PdAl2RhLa6 (R3)
functional: ML-r²SCAN
shear modulus: 14 GPa

Cu2AgNbTe4 (P-42m)
functional: ML-DD-r²SCANH with spin-orbit coupling
predicted band gap: 1.5 eV